Estimates, from a fitted model

Each compound, then its ML-estimated band gap E_g [electron volts]
K2TiCuS4 is 2.08
Ba0.8Sr1.2ZnWO6 is 3.59
H0.5F1.5 [P63/mmc] is 5.50
ScSbPb2O6 is 2.80
RbTm2Ag3Te5 is 1.25
MgMo3Te4 is 0.59
BaTa2As2O11 [R-3m] is 3.85
Cs4GeTe3 is 2.22
BaMnF9 is 2.67
H1.99F0.01 is 14.14
BaSn0.85Zn0.15O3 is 3.49
InBi2S4F is 1.37
LiZrInTeO6 is 3.98
Ca3.1Er0.9Bi3 is 0.28
LuCd4Fe3O10 is 2.05
CsLu0.05Eu0.95Br3 is 2.80